Ca16Hf15O48Se (R3m)
functional: ML-HSE06 hybrid DFT
predicted Eg: 4.6 eV

ScGa3O6 (P21/m)
functional: ML-HSE06 hybrid DFT
predicted Eg: 4.7 eV

O5PdS2 (P63mc)
functional: ML-DD-r2SCANH with spin-orbit coupling
predicted Eg: 4.0 eV

BrMgSbSr (R-3m)
functional: ML-HSE06 hybrid DFT
predicted Eg: 2.1 eV

BBiCo2O10V2 (P21/m)
functional: ML-HSE06 hybrid DFT
predicted Eg: 3.5 eV

Ca11O31Rb6Ta6Zn2 (I4/mmm)
functional: ML-HSE06 hybrid DFT
predicted Eg: 4.2 eV

ClF2Na3 (Pmmn)
functional: ML-HSE06 hybrid DFT
predicted Eg: 7.0 eV

BaO6SrZr2 (P4/mmm)
functional: an ML model of an optimally tuned hybrid with spin-orbit coupling
predicted Eg: 5.5 eV

IrLaO6Pd (P-31c)
functional: ML-HSE06 hybrid DFT
predicted Eg: 1.5 eV

Sb16Si7TiZn8 (I-4)
functional: ML-HSEsol
predicted Eg: 1.0 eV

CrF4Li (Pmna)
functional: ML-HSE06 hybrid DFT
predicted Eg: 5.3 eV

Li3RbS2 (C2/m)
functional: ML-DD-r2SCANH with spin-orbit coupling
predicted Eg: 5.5 eV

AgF8HgNa2 (P-1)
functional: ML-HSE06 hybrid DFT
predicted Eg: 2.5 eV

Dy2NiSn (I-43m)
functional: ML-HSE06 hybrid DFT
remark: 4f levels left out
predicted Eg: 0.0 eV

In4MgN8Sn2Zn (P-3m1)
functional: ML-HSE06+D3
predicted Eg: 1.0 eV

SbSe3Si2Y6 (Pmn21)
functional: ML-HSE06 hybrid DFT
predicted Eg: 0.0 eV